Machine-learning estimates, not calculations

film of cubic Ir(110) on cubic KMgF₃(100); ML-predicted r2SCAN+rVV10 (remark: this method failed a lab check: work of separation); work of separation W_sep: 0.68 J m-2
film of face-centered cubic Au(110) on cubic ThN(100); ML-predicted r2SCAN+rVV10; work of separation W_sep: 2.46 J m-2
Cmcm NbB(001) on I4/mmm In(110); ML-predicted r2SCAN+rVV10; work of separation W_sep: 2.3 J m-2
film of D03-ordered Fe₃Al(100) on monoclinic Pt₃Si(111̄); ML-predicted r2SCAN+rVV10; work of separation W_sep: 4.29 J m-2
film of L12 NbRh₃(100) on sulvanite-type Cu₃VSe₄(110); ML-predicted r2SCAN+rVV10 (remark: this method failed a lab check: work of separation); work of separation W_sep: 2.01 J m-2
film of rhombohedral RbLuSe₂(0001) on cubic InAs(111)A; ML-predicted r2SCAN+rVV10; work of separation W_sep: 0.26 J m-2
film of C11b TaNi₂(110) on tetragonal Pt₂Si(100); ML-predicted r2SCAN+rVV10; work of separation W_sep: 3.94 J m-2
film of tetragonal MoB(001) on orthorhombic ZnCl₂(010); ML-predicted r2SCAN+rVV10 (remark: this method failed a lab check: work of separation); work of separation W_sep: 0.88 J m-2